# Learned estimates of DFT results for known or invented materials

Within ML-r2SCAN+rVV10, Sn (110)/Cu₃Sn (001) (remark: this method failed a lab check) is found to have a work of separation W_sep of 1.46 J/m².